Neural-network predictions for real and hypothetical materials (not first-principles results)

ML-r2SCAN gives cadmium phosphite in Cm an isotope-pure κph at T = 300 K, averaged over directions (BTE, r2SCAN) of 2.25 W m⁻¹ K⁻¹.
ML-r2SCAN gives the barium nickel platinum oxide Ba8Ni23PtO32 in Amm2 a shear modulus of 55 GPa.
ML-r2SCAN+rVV10 gives amorphous barium aluminum hafnium oxide (Al/(Ba+Al+Hf) = 0.24, Hf/(Ba+Al+Hf) = 0.13) (remark: a learned potential made the glass) a density of 5.49 g/cm^3.
ML-r2SCAN predicts that an isolated Y solute atom in face-centered cubic palladium has a solution energy E_sol (elemental solute reference) of -3.40 eV.